Estimated by a model fitted to DFT

ML-estimated HSE predicts that interstitial Co next to interstitial vanadium (V, which isn't a vacancy) in zinc-blende GaAs in F-43m has an E_bind (energy released on pairing) for Co_i^• + vanadium_i^× → (Co_i-vanadium_i)^• of 0.38 eV.
estimated HSE gives interstitial F next to interstitial Ni in BN in F-43m an E_bind (energy released on pairing) for neutral pair from neutral constituents of 3.49 eV.
ML-HSE gives Hf on Ge's site next to Te on Ge's site in diamond-cubic Ge in Fd-3m an E_bind (energy released on pairing) for Hf_Ge^× + Te_Ge^•• + 2 e⁻ → (Hf_Ge-Te_Ge)^× of 0.3 eV.
ML-HSE gives a pair made of Al at the W position and Cl at the Se position (Al_W–Cl_Se) in 2H-tungsten diselenide an E_bind (energy released on pairing) for Al_W′′′ + Cl_Se^• → (Al_W-Cl_Se)′′ of 1.87 eV.
surrogate HSE gives a pair made of As at the Sn position and Hf at the Sn position (As_Sn–Hf_Sn) in alpha-stannous oxide in P4/nmm an E_bind (energy released on pairing) for As_Sn^• + Hf_Sn^× → (As_Sn-Hf_Sn)^• of 0.12 eV.
ML-predicted HSE gives a pair made of Al at the Ga position and Cl at the N position (Al_Ga–Cl_N) in wurtzite gallium(III) nitride an E_bind (energy released on pairing) for Al_Ga^× + Cl_N^× → (Al_Ga-Cl_N)^× of 0.15 eV.
ML-estimated HSE predicts that a pair made of Al at the In position and O at the P position (Al_In–O_P) in zinc-blende indium(III) phosphide in F-43m has an E_bind (energy released on pairing) for Al_In^× + O_P^× + e⁻ → (Al_In-O_P)′ of 0.25 eV.
surrogate HSE predicts that Hf on Zn's site next to Mg on In's site in InGaZnO4 in P2/m (an ordered alloy) has an E_bind (energy released on pairing) for Fermi level in the middle of the gap of 0.7 eV.